Predictions of a model fitted to DFT for real and hypothetical materials

According to ML-r2SCAN, HgGeN$_2$ (Pna2$_1$) has a κ$_L$ (avg., isotopically pure, 300 K, r2SCAN-BTE) of 4.0 W/(m·K).
At the ML-r2SCAN level, amorphous SiO$_2$/HfO$_2$ with a mixed-oxide dipole layer (50% Mg, 50% Yb) (remark: a learned potential made the glass; this method failed a lab check; the HfO2 is largely crystalline) shows a threshold-voltage change (ΔV$_{TH}$) of -0.306 V.
According to ML-r²SCAN+rVV10 with HSE06 band edges, cubic BeS (110) with a cubic Li$_2$S (111) overlayer has a VBM of the film relative to the substrate of 1.49 eV.
At the ML-r²SCAN+rVV10 level, a neutral Sr vacancy in Sr4PdSe3 (R-3m) (Sr-rich) shows a formation energy E$_f$ of 4.04 eV.
At the ML-r²SCAN+rVV10 level, amorphous (Al$_2$O$_3$)$_{0.307}$(ZrO$_2$)$_{0.261}$(SiO$_2$)$_{0.248}$(HfO$_2$)$_{0.183}$ (remark: a learned potential made the glass) shows a mass per unit volume of 4.53 g/cm3.
At the ML-r2SCAN level, Rh$_2$MnAl (P2$_1$) shows a predicted bandgap of 0.00 eV.
According to ML-r2SCAN, InTmO$_3$ (R3c) (calculated at 300 K) has a lattice thermal conductivity without isotope scattering of 12.2 W/(m·K).
At the ML-r²SCAN+U+rVV10 level, Y$_3$Ti$_{14}$Tl$_3$Fe$_3$Cl$_{50}$ (C2) shows an effective mass of holes of 19.1 m₀.